# Learned estimates of DFT results for materials that may not exist (not calculations)

ML-r2SCAN run on Fe5 Ir1 Nb2 Rh6 (space group No. 107) finished: bare plasma frequency ω_pl = 3.2 eV
ML-r2SCAN run on Ga3 Ge6 La6 Pd2 Pt13 (space group No. 115) finished: bare plasma frequency ω_pl = 3.4 eV
ML-r2SCAN run on Ru2PdPt (space group P2/m) finished: bare plasma frequency ω_pl = 6.5 eV
ML-r2SCAN run on Al3 B4 Ca3 Ga5 Ni16 Si3 (space group No. 123) finished: bare plasma frequency ω_pl = 3.8 eV